Estimates, from a fitted model

The tabulated ML-estimated rigidity of GaGeMo is 100 GPa.